Q: What does ML-r2SCAN+rVV10 with HSE06 band edges give for potassium(110) on a potassium chloride (110) substrate?
A: The ΦBn is 0.91 eV.

Q: What does ML-r2SCAN+rVV10 with HSE06 band edges give for CuAu(101) on a beryllium oxide (10−10) substrate?
A: The ΦBn is 5.65 eV.

Task: estimate the ML-r2SCAN+rVV10 with HSE06 band edges result for thallium(0001) on a lanthanum oxyorthosilicate (100) substrate.
Answer: ΦBn 2.51 eV

Task: estimate the ML-r2SCAN+rVV10 with HSE06 band edges result for cobalt(0001) on a Hf-terminated strontium hafnate (101) substrate.
Answer: ΦBn 2.73 eV

Q: What does ML-r2SCAN+rVV10 with HSE06 band edges give for zirconium(0001) on a corundum-structured gallium oxide (11−20) substrate?
A: The ΦBn is 0.21 eV.

Task: estimate the ML-r2SCAN+rVV10 with HSE06 band edges result for Cu3Au(111) on GaPO4(01−12) (berlinite structure).
Answer: ΦBn 2.58 eV

Q: What does ML-r2SCAN+rVV10 with HSE06 band edges give for tungsten(110) on a lanthanum indate (010) substrate?
A: The ΦBn is 1.08 eV.

Q: What does ML-r2SCAN+rVV10 with HSE06 band edges give for copper(001) on a strontium fluoride (110) substrate?
A: The ΦBn is 3.85 eV.

Task: estimate the ML-r2SCAN+rVV10 with HSE06 band edges result for antimony(0001) on a Hf-terminated strontium hafnate (010) substrate.
Answer: ΦBn 3.36 eV

Q: What does ML-r2SCAN+rVV10 with HSE06 band edges give for ruthenium aluminide (110) on a TiO2-terminated barium titanate (001) substrate?
A: The ΦBn is 0.11 eV.

Q: What does ML-r2SCAN+rVV10 with HSE06 band edges give for ruthenium aluminide (110) on a BaO-terminated barium zirconate (001) substrate?
A: The ΦBn is 1.66 eV.

Q: What does ML-r2SCAN+rVV10 with HSE06 band edges give for antimony(0001) on a lithium phosphate (110) substrate?
A: The ΦBn is 5.33 eV.